Machine-learning estimates, not calculations

At the ML-r2SCAN level, C substituting P and migrating via a P vacancy, q = -2 in zinc-blende InP shows an energy barrier for diffusion (excluding formation) of 2.17 eV.
According to ML-HSE06, substitutional Sn on the Ga site and an extra Li atom between lattice sites on neighbouring sites in β-Ga2O3 has an equilibrium binding energy at mid-gap of -0.39 eV.
According to surrogate r2SCAN, substitutional S on the Si sublattice diffusing with a Si vacancy in charge state -1 in SiC [F-43m] (3C) has an activation energy for migration of 4.17 eV.
At the estimated HSE06 level, fluorine substituting for oxygen next to germanium at a scandium site in bixbyite Sc2O3 shows a reaction energy gain for F_O(+1) + Ge_Sc(-1) → F_O–Ge_Sc(0) of 0.69 eV.
According to surrogate HSE06, a complex of Se substituting for C and a Mn_i interstitial in C [Fd-3m] (remark: shallow levels aren't counted) has a thermodynamic charge transition level (+1/0) from the valence band of 3.76 eV.
According to ML-estimated HSE06, the first-neighbour pair formed by the Cl_Si substitutional defect and the Co_i defect in diamond cubic Si [Fd-3m] has an energy lowering upon pairing, Cl_Si(0) + Co_i(+1) → Cl_Si–Co_i(+1) of 0.97 eV.
According to ML-estimated r2SCAN meta-GGA, interstitial vanadium diffusion in O4 Si1 Zr1 [#141] (zircon-type, q=+2) has a migration barrier of 0.91 eV.
According to estimated HSE06, the Ag_Zr-Ga_Zr pair in monoclinic ZrO2 (remark: shallow levels aren't counted) has a -3/-4 level, VBM-referenced of 2.25 eV.
At the surrogate HSE06 level, the interstitial As atom, q = -1 in BeO [P63mc] (wurtzite) shows a diffusion barrier of 1.02 eV.
At the ML-estimated HSE06 level, a complex of O on the Al sublattice and substitutional K on the Al site at nearest-neighbour separation in θ-Al2O3 shows a binding energy of the +1 complex of 2.05 eV.
At the ML-predicted HSE06 level, Ge substituting for Mg adjacent to the C-on-O substitution in MgO [Fm-3m] shows a reaction energy gain for C_O(+2) + Ge_Mg(+2) → C_O–Ge_Mg(+4) of 0 eV.
At the ML-predicted HSE06 level, a vacant nitrogen site beside magnesium at a gallium site in wurtzite GaN [P63mc] (remark: shallow levels aren't counted) shows a +2/0 level relative to the VBM of 0.77 eV.
At the estimated HSE06 level, Co migration by the interstitial mechanism in La2O3 [P-3m1] (hexagonal, charge +2) shows a long-range migration barrier of 0.95 eV.
According to surrogate HSE06, C on N's site next to Zr on Si's site in beta-Si3N4 has a pair binding energy (C_N(-1) + Zr_Si(0) → C_N–Zr_Si(-1)) of -0.25 eV.
At the ML-HSE06 level, the Li_Zn substitutional defect as a nearest neighbour of Cd substituting for Zn in InGaZnO4 [P2/m] (an ordered alloy) (remark: shallow levels aren't counted) shows a position of the 0/-1 level above the VBM of 0.69 eV.
At the ML-predicted r2SCAN level, the interstitial Br atom, q = +3 in zinc-blende ZnSe shows a diffusion barrier of 1.09 eV.